crystalline Hf3Nb on amorphous Al2O3 was studied in ML-r2SCAN (remark: a learned potential made the glass; this method failed a lab check), where its effective work function (EWF) equals 3.65 eV.
Ag3Cr on amorphous HfSiO4 was studied in ML-r2SCAN (remark: a learned potential made the glass; this method failed a lab check), where its effective work function (EWF) equals 4.18 eV.
a Pt$_3$Pb electrode on amorphous HfO$_2$, interfacial oxygen 4.5 nm⁻² was studied in ML-r2SCAN (remark: a learned potential made the glass; this method failed a lab check), where its effective work function (EWF) equals 5.60 eV.
Within ML-r2SCAN, a ZnSi electrode on amorphous HfO$_2$ (remark: a learned potential made the glass; this method failed a lab check) is found to have an effective work function (EWF) of 3.77 eV.
Within ML-r2SCAN, a crystalline MoScN$_2$ electrode on amorphous ZrO$_2$ (remark: a learned potential made the glass; this method failed a lab check) is found to have an effective work function (EWF) of 3.66 eV.
Within ML-r2SCAN, a Ti electrode on amorphous ZrO$_2$ (remark: a learned potential made the glass; this method failed a lab check) is found to have an effective work function (EWF) of 3.73 eV.
Within ML-r2SCAN, TlMo on amorphous ZrO2 with 4.5 O/nm² between them (remark: a learned potential made the glass; this method failed a lab check) is found to have an effective work function (EWF) of 4.48 eV.
an AgIr electrode on amorphous ZrO$_2$, interfacial oxygen 4.5 nm⁻² was studied in ML-r2SCAN (remark: a learned potential made the glass; this method failed a lab check), where its effective work function (EWF) equals 5.23 eV.
Within ML-r2SCAN, crystalline TaTiC2 on amorphous Al2O3 with 7 O/nm² between them (remark: a learned potential made the glass; this method failed a lab check) is found to have an effective work function (EWF) of 4.30 eV.
a Mo$_3$Mn electrode on amorphous SiO$_2$ was studied in ML-r2SCAN (remark: a learned potential made the glass; this method failed a lab check), where its effective work function (EWF) equals 4.04 eV.
a crystalline VW electrode on amorphous ZrO$_2$ was studied in ML-r2SCAN (remark: a learned potential made the glass; this method failed a lab check), where its effective work function (EWF) equals 3.83 eV.
Within ML-r2SCAN, crystalline W3Lu on amorphous HfO2 (remark: a learned potential made the glass; this method failed a lab check) is found to have an effective work function (EWF) of 3.67 eV.
Within ML-r2SCAN, a crystalline MoZrN$_2$ electrode on amorphous ZrO$_2$, interfacial oxygen 7 nm⁻² (remark: a learned potential made the glass; this method failed a lab check) is found to have an effective work function (EWF) of 4.76 eV.
Within ML-r2SCAN, a crystalline Ni$_3$Al electrode on amorphous SiO$_2$ (remark: a learned potential made the glass; this method failed a lab check) is found to have an effective work function (EWF) of 4.55 eV.
Within ML-r2SCAN, a Si$_3$Sb electrode on amorphous ZrO$_2$ (remark: a learned potential made the glass; this method failed a lab check) is found to have an effective work function (EWF) of 3.89 eV.
Within ML-r2SCAN, Al3Zr on amorphous ZrO2 with 2 O/nm² between them (remark: a learned potential made the glass; this method failed a lab check) is found to have an effective work function (EWF) of 3.68 eV.
a largely disordered Ta$_3$Sr electrode on amorphous ZrO$_2$, interfacial oxygen 4.5 nm⁻² was studied in ML-r2SCAN (remark: a learned potential made the glass; this method failed a lab check), where its effective work function (EWF) equals 3.49 eV.
a Ru$_3$Lu electrode on amorphous Al$_2$O$_3$ was studied in ML-r2SCAN (remark: a learned potential made the glass; this method failed a lab check), where its effective work function (EWF) equals 3.87 eV.
an Al$_3$Hf electrode on amorphous SiO$_2$ was studied in ML-r2SCAN (remark: a learned potential made the glass; this method failed a lab check), where its effective work function (EWF) equals 3.96 eV.
a BeAl electrode on amorphous HfO$_2$ was studied in ML-r2SCAN (remark: a learned potential made the glass; this method failed a lab check), where its effective work function (EWF) equals 3.46 eV.
Within ML-r2SCAN, a crystalline Zr$_3$Nb electrode on amorphous Al$_2$O$_3$, interfacial oxygen 4.5 nm⁻² (remark: a learned potential made the glass; this method failed a lab check) is found to have an effective work function (EWF) of 3.65 eV.
Within ML-r2SCAN, Mo3Be on amorphous Al2O3 with 4.5 O/nm² between them (remark: a learned potential made the glass; this method failed a lab check) is found to have an effective work function (EWF) of 4.48 eV.
a Pt$_3$Zn electrode on amorphous ZrO$_2$ was studied in ML-r2SCAN (remark: a learned potential made the glass; this method failed a lab check), where its effective work function (EWF) equals 4.81 eV.
Within ML-r2SCAN, an AgCu electrode on amorphous ZrO$_2$ (remark: a learned potential made the glass; this method failed a lab check) is found to have an effective work function (EWF) of 4.03 eV.
largely disordered Ru3Pb on amorphous HfO2 was studied in ML-r2SCAN (remark: a learned potential made the glass; this method failed a lab check), where its effective work function (EWF) equals 4.42 eV.
a Sb$_3$Fe electrode on amorphous HfO$_2$, interfacial oxygen 2 nm⁻² was studied in ML-r2SCAN (remark: a learned potential made the glass; this method failed a lab check), where its effective work function (EWF) equals 4.90 eV.
Y3Ni on amorphous Al2O3 was studied in ML-r2SCAN (remark: a learned potential made the glass; this method failed a lab check), where its effective work function (EWF) equals 3.39 eV.
Within ML-r2SCAN, a crystalline TaVPd$_2$ electrode on amorphous HfSiO$_4$ (remark: a learned potential made the glass; this method failed a lab check) is found to have an effective work function (EWF) of 4.41 eV.
Within ML-r2SCAN, AuCu on amorphous Al2O3 (remark: a learned potential made the glass; this method failed a lab check) is found to have an effective work function (EWF) of 4.58 eV.
a largely disordered AuTl electrode on amorphous ZrO$_2$, interfacial oxygen 7 nm⁻² was studied in ML-r2SCAN (remark: a learned potential made the glass; this method failed a lab check), where its effective work function (EWF) equals 5.61 eV.
Within ML-r2SCAN, a Cu$_3$La electrode on amorphous SiO$_2$ (remark: a learned potential made the glass; this method failed a lab check) is found to have an effective work function (EWF) of 3.22 eV.
Within ML-r2SCAN, an Au$_3$Cd electrode on amorphous SiO$_2$ (remark: a learned potential made the glass; this method failed a lab check) is found to have an effective work function (EWF) of 4.24 eV.